Estimated by a model fitted to DFT

zinc-blende AlAs, nearest-neighbor pair of a Li atom at an interstitial site and Te in place of one As atom
functional: ML-HSE06
reaction energy gain for Te_As(+1) + Li_i(+1) → Te_As–Li_i(+2): -0.38 eV

monoclinic HfO2, Sn substituting for Hf and the H interstitial side by side
functional: ML-estimated HSE06
remark: shallow levels aren't counted
depth of the +1/-1 level below the CBM: 1.79 eV